Rough figures, taken from calculations and perturbed at random

crystal & symmetry & case & method & result \\
\hline
monoclinic HfO2 & P21/c & La on Hf's site next to Lu on Hf's site & approximate HSE06 & complex binding energy, La_Hf(-1) + Lu_Hf(-1) → La_Hf–Lu_Hf(-2) 0.25 eV \\
cubic Y2O3 & - & Ge substituting for Y next to Zr replacing an Y atom & approximate HSE06 & complex binding energy, Ge_Y(-1) + Zr_Y(+1) → Ge_Y–Zr_Y(0) 0.72 eV \\